Machine-learning estimates for known or invented materials (not first-principles results).

[ML-r2SCAN+rVV10] Be(H2PO2)2(201) in P4_12_12: estimated electronic band gap of the surface = 4.6 eV
[ML-r2SCAN] Ge2HfSe3(20-1) in C2/m: estimated electronic band gap of the surface = 0.4 eV
[ML-r2SCAN] Ca3MoO6(01-12) in R-3: estimated electronic band gap of the surface = 2.4 eV
[ML-r2SCAN] MgHfN2(100) in I4_1/amd: estimated electronic band gap of the surface = 1.1 eV
[ML-r2SCAN] spinel CdSc2S4(111): estimated electronic band gap of the surface = 1.2 eV
[ML-r2SCAN] SrClF(101) in P4/nmm: estimated electronic band gap of the surface = 5.7 eV
[ML-r2SCAN] NaTlO(010) in C2/m: estimated electronic band gap of the surface = 1.3 eV
[ML-r2SCAN+rVV10] K2PdCl4(100) in P4/mmm: estimated electronic band gap of the surface = 1.7 eV
[ML-r2SCAN] Sc4PtO8(131) in C2/m: estimated electronic band gap of the surface = 1.1 eV
[ML-r2SCAN] LuFeO3(10-1) in P2_1/c: estimated electronic band gap of the surface = 2.0 eV
[ML-r2SCAN] CuNbO4(110) in P2_1/c: estimated electronic band gap of the surface = 0.2 eV
[ML-r2SCAN] ZnTa2N4 in Fd-3m, (110) surface: estimated electronic band gap of the surface = 0.4 eV